Output of a DFT surrogate for materials that may not exist (not simulated directly)

1. BiAsO4 (C2/c), O self-interstitial: ML-r²SCAN with HSE06 band edges (remark: further charges may be stable) ε(0/+) − Ev 1.3 eV
2. MgMnS2 (Pmn21), interstitial S: ML-r²SCAN with HSE06 band edges (remark: further charges may be stable) ε(0/+) − Ev 0.6 eV